Estimated by a model fitted to DFT

1. monoclinic hafnium dioxide (P2_1/c, #14), W atom occupying a Hf lattice site neighboring interstitial vanadium: ML-estimated HSE Eb for (W(Hf)-vanadium(i))^3- from W(Hf)^- + vanadium(i)^2- (positive means attraction) 1.2 eV
2. 4H-carborundum, O atom occupying a C lattice site neighboring a Pt atom occupying a Si lattice site: estimated HSE Eb for (O(C)-Pt(Si))^0 from O(C)^+ + Pt(Si)^- (positive means attraction) 3.12 eV